Task: estimate the ML-r²SCAN+rVV10 with HSE06 band edges result for Au(110)/1L-HfSe2 (remark: this method failed a lab check).
Answer: φBn 0.2 eV

Q: What does ML-r²SCAN+rVV10 with HSE06 band edges give for Au(100)/1L-SnS2 (remark: this method failed a lab check)?
A: The φBn is 0.2 eV.